compound	symmetry	system	functional	remark	result
Zr₃SiO₈	I-42m, no. 121	substitutional B impurity at the Si site (BSi), in the growth that favours it most	ML-r²SCAN with HSE06 band edges	further charges may be stable	formation energy with Fermi level in mid gap 0.5 eV
ScYGe	P-62m	-	ML-r²SCAN	-	plasma frequency 1.7 eV
Ag₂GeTeSe₂ (221)	Cmc2₁, no. 36	from the bulk band edges	ML-r²SCAN+rVV10	-	ionization potential 5.4 eV
V₂CoPt₆	Fmmm, no. 69	-	ML-r²SCAN	-	resistivity at 300 K 18 μΩ cm
Ba₃TaTe₄RhSe₅	I4/m, no. 87	-	ML-r²SCAN	-	shear modulus 16 GPa
non-crystalline Al₀.₇₉Ba₀.₁₇Ti₀.₀₄O₁.₄₃₅	-	-	ML-r²SCAN+rVV10	a learned potential made the glass	density 3.6 g/cm³
TiSi₂ (001) [Cmcm] deposited on GeTe (11-20) [R3m]	-	-	ML-r²SCAN+rVV10 with HSE06 band edges	this method failed a lab check	electron barrier 0.6 eV
La₂O₂Te	I4/mmm, no. 139	H interstitial defect (Hᵢ), in the growth that favours it most	ML-r²SCAN with HSE06 band edges	further charges may be stable	formation energy with Fermi level in mid gap 1.5 eV
BaO (100) [Fm-3m]/ZnSe (110) [F-43m] heterojunction	-	-	ML-r²SCAN+rVV10 with HSE06 band edges	-	valence offset (film less substrate) 0.3 eV
monolayer α-In2Se3 (tetrahedral In down) on Pd(111)	-	-	ML-r²SCAN+rVV10 with HSE06 band edges	this method failed a lab check	electron barrier 0.6 eV
In₀.₇₅Ga₀.₂₅P/InAs heterojunction, (001) orientation, at the in-plane lattice constant of GaSb	-	-	ML-HSE06 with spin–orbit coupling	this method failed a lab check	electron barrier from the first layer into the second -0.5 eV
Ca₄NiO₆ (01-11)	R-3c, no. 167	from the bulk band edges	ML-r²SCAN+U	-	ionization potential 5.0 eV